Neural-network predictions for possibly hypothetical materials

## orthorhombic CdSSeZn (Pca21), (120) slab
ML-r²SCAN results
surface energy: 0.4 J/m2

## tetragonal AgMg3Zn4Zr6 (I4/mmm)
ML-r²SCAN, quasi-harmonic to first order results
mean linear thermal expansion at 300 K by r2SCAN: 12 10⁻⁶/K

## tetragonal Li2S4W (P-42m), native sulfur interstitial (S_i)
ML-r²SCAN+rVV10 with HSE06 band edges results
remark: further charges may be stable
transition level above valence band (0/-1): 2.7 eV

## orthorhombic AsBa2InTe5 (Cmc21)
ML-r²SCAN+rVV10 results
formation energy: -1.1 eV/atom